Estimated by a model fitted to DFT

crystal  functional  remark  result
monoclinic BaBiO3 (10-1) with a cubic RbCaF3 (110) overlayer  ML-predicted r²SCAN+rVV10  -  work of separation (WoS) 1.28 J/m2
β-PbF2 (111) with a hexagonal Ta3AlC2 (0001) overlayer  ML-predicted r²SCAN+rVV10  this method failed a lab check: work of separation  work of separation (WoS) 1.63 J/m2
hexagonal KSnAs (10-10) with a D03 Fe3Al (100) overlayer  ML-predicted r²SCAN+rVV10  this method failed a lab check: work of separation  work of separation (WoS) 1.96 J/m2
La (111)/Si2N2O (110) interface  ML-predicted r²SCAN+rVV10  this method failed its lab check  interfacial cleavage energy 2.6 J/m2
L12 ThRh3 (111) with an α-V2C (010) overlayer  ML-predicted r²SCAN+rVV10  -  work of separation (WoS) 4.33 J/m2
tetragonal TiAl3 (001) with a hexagonal Co (0001) overlayer  ML-predicted r²SCAN+rVV10  -  work of separation (WoS) 4.17 J/m2
B2 PrMg (100) with a TaN (11-20) (P-62m) overlayer  ML-predicted r²SCAN+rVV10  -  work of separation (WoS) 3.15 J/m2
P42/ncm AuI(001) on Pm-3m SrTiO3(100)  ML-predicted r²SCAN+rVV10  -  work of separation (WoS) 0.34 J/m2
rhombohedral Ba2BiSbO6 (01-12) with a L12 VRh3 (100) overlayer  ML-predicted r²SCAN+rVV10  this method failed a lab check: work of separation  work of separation (WoS) 1.22 J/m2
Pd(001) on SrO(110) (rock salt structure)  ML-predicted r²SCAN+rVV10  this method failed a lab check: a work of adhesion's change between two substrates  interfacial cleavage energy 1.57 J/m2
orthorhombic RuAs2 (001) with a hexagonal YCuO2 (11-20) overlayer  ML-predicted r²SCAN+rVV10  -  work of separation (WoS) 1.31 J/m2
rhombohedral SrSn2As2 (0001) with a hexagonal Pd2Si (10-10) overlayer  ML-predicted r²SCAN+rVV10  -  work of separation (WoS) 1.23 J/m2
cubic YbHg (110) with a cubic YB12 (100) overlayer  ML-predicted r²SCAN+rVV10  -  work of separation (WoS) 3 J/m2
In (101)/PdSi (111) interface  ML-predicted r²SCAN+rVV10  this method has passed no lab check, and failed one on pairs that react  interfacial cleavage energy 1.68 J/m2
orthorhombic PdGe (011) with a tetragonal YSi2 (001) overlayer  ML-predicted r²SCAN+rVV10  -  work of separation (WoS) 1.83 J/m2
Tl (0001)/TaN-terminated Ta2N (−12−11) interface  ML-predicted r²SCAN+rVV10  this method has passed no lab check, and failed one on pairs that react  interfacial cleavage energy 1.67 J/m2
cubic GaSb (100) with a rhombohedral LaCuO2 (01-12) overlayer  ML-predicted r²SCAN+rVV10  -  work of separation (WoS) 0.86 J/m2
Cmcm TaB(111) on Pm-3n Cr3Si(100)  ML-predicted r²SCAN+rVV10  -  work of separation (WoS) 4.78 J/m2
rutile IrO2 (100) with a monoclinic CuAl (11-2) overlayer  ML-predicted r²SCAN+rVV10  -  work of separation (WoS) 4.78 J/m2
R-3m MoB2(10-14) on Fm-3m Fe3Si(100)  ML-predicted r²SCAN+rVV10  -  work of separation (WoS) 4.25 J/m2
Fm-3m YP(100) on Pnma GeS(100)  ML-predicted r²SCAN+rVV10  this method failed a lab check: work of separation  work of separation (WoS) 0.56 J/m2
tetragonal BaNb7O9 (001) with a δ-NbN (100) overlayer  ML-predicted r²SCAN+rVV10  -  work of separation (WoS) 1.19 J/m2
cubic SrPd2 (100) with a monoclinic Co2Al9 (001) overlayer  ML-predicted r²SCAN+rVV10  -  work of separation (WoS) 3.43 J/m2
Pt3Sn (111)/Ta-terminated Ta2AlC (0001) interface  ML-predicted r²SCAN+rVV10  this method has passed no lab check, and failed one on pairs that react  interfacial cleavage energy 4.75 J/m2
cubic Ca3BiN (110) with a fcc Al (110) overlayer  ML-predicted r²SCAN+rVV10  this method failed a lab check: work of separation  work of separation (WoS) 1.66 J/m2
monoclinic HfSe3 (101) with a D022 NbGa3 (001) overlayer  ML-predicted r²SCAN+rVV10  this method failed a lab check: work of separation  work of separation (WoS) 1.79 J/m2
bcc Nb (110) with an α-V3S (110) overlayer  ML-predicted r²SCAN+rVV10  -  work of separation (WoS) 3.89 J/m2
Ca (111)/diamond-type C (111) interface  ML-predicted r²SCAN+rVV10  this method failed its lab check  interfacial cleavage energy 1.62 J/m2
tetragonal CdAs2 (100) with a rhombohedral PdCoO2 (01-12) overlayer  ML-predicted r²SCAN+rVV10  this method failed a lab check: work of separation  work of separation (WoS) 0.98 J/m2
orthorhombic SrZnO2 (001) with a tetragonal BaTiO3 (100) overlayer  ML-predicted r²SCAN+rVV10  -  work of separation (WoS) 1.92 J/m2
hexagonal Tm (0001) with a C15 LuIr2 (111) overlayer  ML-predicted r²SCAN+rVV10  -  work of separation (WoS) 4.44 J/m2
R-3c Al2O3(01-12) on I4122 CdAs2(100)  ML-predicted r²SCAN+rVV10  -  work of separation (WoS) 0.67 J/m2